Surrogate-model predictions

cubic ZnS(100) on a rock-salt KI(100) substrate by estimated r2SCAN+rVV10 -> work of separation 0.33 J m-2
cubic NiAl(110) on a cubic InP(110) substrate by estimated r2SCAN+rVV10 (remark: this method failed a lab check: work of separation) -> work of separation 1.67 J m-2
perovskite Ti$_{3}$AlC(100) on a tetragonal Mn$_{2}$Au(001) substrate by estimated r2SCAN+rVV10 -> work of separation 3.2 J m-2
cubic LaS(100) on a hexagonal MgB$_{2}$(10-11) substrate by estimated r2SCAN+rVV10 -> work of separation 1.29 J m-2